Estimated by a model fitted to DFT

estimated HSE06 run on wurtzite GaN, C_Ga-Nb_Ga complex (remark: shallow levels aren't counted) finished: transition level for +1/0 relative to the VBM = 3 eV
ML-predicted HSE06 run on diamond-cubic Ge in Fd-3m, interstitial O atom immediately neighbouring Zn at a site normally held by Ge (remark: shallow levels aren't counted) finished: location of ε(-1/-2) above the valence band edge = 0.1 eV